# Neural-network predictions (not first-principles results)

When Ir$_{5}$HgInScTmBa$_{4}$ (space group No. 35) is calculated with ML-r2SCAN, the luminous transmittance of a 10 nm thick film is 30.0 %.

We ran ML-r2SCAN on Sc$_{6}$CSn$_{2}$Sb$_{3}$ (space group No. 12) and found that its luminous transmittance of a 10 nm thick film is 29.3 %.

We ran ML-r2SCAN on Rh$_{2}$Ir$_{3}$Cu$_{3}$ intermetallic (space group No. 47) and found that its luminous transmittance of a 10 nm thick film is 13.4 %.

We ran ML-r2SCAN on YbH$_{2}$As$_{2}$O$_{7}$ (space group No. 15) and found that its luminous transmittance of a 10 nm thick film is 95 %.

When ZrMnSb2 (space group P-3m1) is calculated with ML-r2SCAN, the luminous transmittance of a 10 nm thick film is 30.6 %.

When EuKSiS$_{4}$ (space group No. 11) is calculated with ML-r2SCAN+rVV10, the luminous transmittance of a 10 nm thick film is 92 %.

When NbS (space group P63/mmc) is calculated with ML-r2SCAN, the luminous transmittance of a 10 nm thick film is 25.1 %.

We ran ML-r2SCAN on BaScRhSi (space group P4/nmm) and found that its luminous transmittance of a 10 nm thick film is 38.3 %.

When LaCuGa4 (space group Cmcm) is calculated with ML-r2SCAN, the luminous transmittance of a 10 nm thick film is 16.7 %.

We ran ML-r2SCAN on the beryllium indium silicide Be$_{3}$In$_{4}$Si$_{2}$ (space group No. 12) and found that its luminous transmittance of a 10 nm thick film is 12.6 %.

We ran ML-r2SCAN on Rh$_{3}$PdGa$_{4}$ intermetallic (space group No. 139) and found that its luminous transmittance of a 10 nm thick film is 33.9 %.

We ran ML-r2SCAN on the strontium silver indium silicide Sr$_{2}$Ag$_{3}$In$_{4}$Si (space group No. 115) and found that its luminous transmittance of a 10 nm thick film is 33.3 %.

When Fe3As10Pd3 (space group P-3m1) is calculated with ML-r2SCAN, the luminous transmittance of a 10 nm thick film is 17.2 %.

When AlNi2IrO (space group P4/mmm) is calculated with ML-r2SCAN, the luminous transmittance of a 10 nm thick film is 26.7 %.

We ran ML-r2SCAN on La$_{5}$AuGa$_{4}$ intermetallic (space group No. 123) and found that its luminous transmittance of a 10 nm thick film is 21.1 %.

We ran ML-r2SCAN on MnGe$_{2}$CuN (space group No. 123) and found that its luminous transmittance of a 10 nm thick film is 27.2 %.

When the samarium copper antimonide SmCuSb$_{2}$ (space group No. 62) is calculated with ML-r2SCAN, the luminous transmittance of a 10 nm thick film is 23.9 %.

We ran ML-r2SCAN on LuPd$_{4}$Ag intermetallic (space group No. 216) and found that its luminous transmittance of a 10 nm thick film is 24.3 %.

When NbTc$_{4}$Ga$_{3}$ intermetallic (space group No. 166) is calculated with ML-r2SCAN, the luminous transmittance of a 10 nm thick film is 17.2 %.

When Sr$_{4}$MnZn$_{6}$Cr$_{3}$ intermetallic (space group No. 12) is calculated with ML-r2SCAN, the luminous transmittance of a 10 nm thick film is 32.7 %.

When Y$_{3}$PdGa$_{3}$ intermetallic (space group No. 12) is calculated with ML-r2SCAN, the luminous transmittance of a 10 nm thick film is 36.2 %.

When Cs$_{4}$Ga$_{2}$Al intermetallic (space group No. 166) is calculated with ML-r2SCAN, the luminous transmittance of a 10 nm thick film is 42.5 %.

We ran ML-r2SCAN on La2Cu3Zn4Ga (space group P-3m1) and found that its luminous transmittance of a 10 nm thick film is 28.5 %.

We ran ML-r2SCAN on the tantalum gallium boride Ta$_{2}$GaB$_{2}$ (space group No. 127) and found that its luminous transmittance of a 10 nm thick film is 22.5 %.

When Bi$_{4}$As$_{2}$S$_{3}$ (space group No. 12) is calculated with ML-r2SCAN+rVV10, the luminous transmittance of a 10 nm thick film is 16.1 %.

When Y$_{2}$CoPd$_{8}$ intermetallic (space group No. 123) is calculated with ML-r2SCAN, the luminous transmittance of a 10 nm thick film is 21.2 %.

When LaF$_{2}$In$_{2}$Al$_{7}$ (space group No. 166) is calculated with ML-r2SCAN, the luminous transmittance of a 10 nm thick film is 14.6 %.

We ran ML-r2SCAN on La2Ge4InTi (space group P3121) and found that its luminous transmittance of a 10 nm thick film is 22.3 %.

We ran ML-r2SCAN on the manganese cobalt silicide Mn$_{6}$Co$_{4}$Si$_{5}$ (space group No. 152) and found that its luminous transmittance of a 10 nm thick film is 21.9 %.

When the yttrium gallium telluride Y$_{3}$Ga$_{2}$Te$_{2}$ (space group No. 187) is calculated with ML-r2SCAN+rVV10, the luminous transmittance of a 10 nm thick film is 37.8 %.

When the scandium zinc carbide Sc$_{4}$ZnC$_{2}$ (space group No. 63) is calculated with ML-r2SCAN, the luminous transmittance of a 10 nm thick film is 31.9 %.

We ran ML-r2SCAN on Y6TiAl5Ag5Pt (space group P4/mmm) and found that its luminous transmittance of a 10 nm thick film is 29.2 %.